Output of a DFT surrogate for possibly hypothetical materials

## amorphous Y65Ta35 oxide
ML-DFT-r2SCAN results
remark: a learned potential made the glass
static dielectric constant: 19.6